Source of all values: a machine-learned model estimating the named method's output, not calculations or measurements. Some random noise has been added.

For reference, the surrogate r2SCAN dopant segregation energy (positive if the dopant prefers the semiconductor interior to every interface site) for interstitial Fe placed at the ZrSi2-on-Si(110) interface (remark: an idealized interface) is -2.33 eV.
What does surrogate r2SCAN give for the segregation energy of the ScGa3/Si(110) heterointerface hosting the Nb_i defect (remark: an idealized interface)? -1.7 eV.
The short answer is that the surrogate r2SCAN segregation energy per dopant atom for a single C atom replacing Si at the amorphous SiO1.22N0.52/Si(001) interface (remark: an idealized interface; a learned potential made the glass) is -0.7 eV.
In the surrogate r2SCAN description of substitutional Mg placed at the Ti3Ir-on-Si(110) interface (remark: an idealized interface), the interface segregation energy (lowest-energy interface site minus semiconductor bulk site) is -2.5 eV.
System: an interface between W and Si(001) containing Bi at a site normally held by Si (remark: an idealized interface); functional: surrogate r2SCAN; segregation energy per dopant atom: -0.8 eV.
This section concerns the TiSi/SiGe(001) heterointerface hosting interstitial Au (remark: an idealized interface), whose minimum segregation energy (interface minus semiconductor interior, at the most favourable site) in surrogate r2SCAN is about -3.4 eV.
The surrogate r2SCAN result for the interface segregation energy of an extra Ag atom between lattice sites at the boundary between Si(001) and a film of Pd (remark: an idealized interface) is -1.9 eV.
As for an extra Pt atom between lattice sites at an interface site in the Ni3Sn4/Ge(110) stack (remark: an idealized interface), the interfacial segregation energy (energy at the preferred interface site, taking the semiconductor interior as zero) with surrogate r2SCAN comes out at about -1.9 eV.
